Rough figures, taken from calculations and perturbed at random

[approximate HSE06] wurtzite GaN (P63mc), P on N's site next to Sc on Ga's site (remark: P_N–Sc_Ga(+6) can rearrange into a lower defect; P_N–Sc_Ga(+6) may not be converged): ε(+1/+6) − Ev = -0.5 eV
[approximate HSE06] GaAs (gallium monoarsenide), complex of a Mg atom occupying a Ga lattice site and a Ga antisite on the As site (Mg_Ga–Ga_As): ε(-1/0) − Ev = 0.16 eV
[approximate HSE06] zinc-blende Si0.5Ge0.5 (F-43m), complex of the O interstitial and a vacant Ge site (O_i–Va_Ge), ordered arrangement of the alloy atoms (remark: the host may rearrange around v_Ge–O_i(-1); v_Ge–O_i(-2) can rearrange into a lower defect; the host may rearrange around v_Ge–O_i(-2); v_Ge–O_i can rearrange into a lower defect): ε(-2/-1) − Ev = 0.84 eV
[approximate HSE06] m-zirconium(IV) oxide, complex of a Ti atom occupying a Zr lattice site and a Ca atom occupying a Zr lattice site (Ti_Zr–Ca_Zr) (remark: the host may rearrange around Ca_Zr–Ti_Zr(+1); a lower state of Ca_Zr–Ti_Zr(+1) may be missing; the host may rearrange around Ca_Zr–Ti_Zr(0)): ε(0/+1) − Ev = 1.2 eV
[approximate HSE06] α-quartz germanium(IV) oxide, complex of a Si atom occupying a Ge lattice site and a N atom occupying an O lattice site (Si_Ge–N_O): ε(0/+1) − Ev = 1.48 eV
[approximate HSE06] Ge (germanium), complex of a N substitutional and a B substitutional (N_Ge–B_Ge): ε(-4/-3) − Ev = 0.45 eV
[approximate HSE06] α-aluminum(III) oxide (R-3c), complex of a La atom occupying an Al lattice site and a Ca atom occupying an Al lattice site (La_Al–Ca_Al) (remark: the host may rearrange around Ca_Al–La_Al(+1)): ε(+1/+2) − Ev = 0.53 eV
[approximate HSE06] 4H-SiC (P63mc), Ga on Si's site next to interstitial O: ε(0/+1) − Ev = 0.94 eV